NaBe3TaO6 in R-3c; ML-r²SCAN; elastic modulus c$_{33}$ 217 GPa
Sr$_4$BiAs$_2$P in P2/m; ML-r²SCAN+rVV10; elastic modulus c$_{33}$ 70 GPa
Ga$_2$Ag$_9$Ru$_2$Au$_3$ in Cmmm; ML-r²SCAN; elastic modulus c$_{33}$ 164 GPa
Bi2ClFeO6 in R3; ML-r²SCAN+U and HSE06; elastic modulus c$_{33}$ 88 GPa
SrPrMo$_2$Ga$_4$ in R-3m; ML-r²SCAN; elastic modulus c$_{33}$ 127 GPa
Sr$_3$CaBe$_2$SnGe$_2$O$_{12}$ in P2$_1$/m; ML-r²SCAN; elastic modulus c$_{33}$ 230 GPa
Sr7Ca8CuNi8P16 in P31m; ML-r²SCAN; elastic modulus c$_{33}$ 115 GPa
Ba$_3$MnV$_2$O$_9$ in C2/m; ML-r²SCAN+U; elastic modulus c$_{33}$ 167 GPa
Ca$_2$Bi$_3$Sb$_3$O$_{14}$ in Pm; ML-r²SCAN+U; elastic modulus c$_{33}$ 212 GPa
Mg$_2$Al$_8$Pd$_{23}$Rh$_2$ in P2/m; ML-r²SCAN; elastic modulus c$_{33}$ 242 GPa
RbTlBi2S4O16 in P21; ML-r²SCAN; elastic modulus c$_{33}$ 57 GPa
La$_3$Ga$_8$Ag$_5$Au$_2$ in Cmmm; ML-r²SCAN; elastic modulus c$_{33}$ 129 GPa
Sn$_3$Zn$_5$ in P4/mmm; ML-r²SCAN; elastic modulus c$_{33}$ 89 GPa
NbAlPd6 in P4/mmm; ML-r²SCAN; elastic modulus c$_{33}$ 271 GPa
C$_9$H$_{11}$Cl$_3$O$_2$ in Cc; ML-r²SCAN+rVV10; elastic modulus c$_{33}$ 16 GPa
Ca$_5$MgTe$_6$ in C2/m; ML-r²SCAN+rVV10; elastic modulus c$_{33}$ 75 GPa